Machine-learning estimates, not calculations

[estimated r²SCAN+rVV10] hexagonal NiSb(10-10)/ZrSi2-type HfGe2(001) interface: work per unit area to separate the interface into two free surfaces = 1.3 J/m²
[estimated r²SCAN+rVV10] hexagonal HfB2(0001)/hexagonal ScB2(0001) interface: work per unit area to separate the interface into two free surfaces = 9.08 J/m²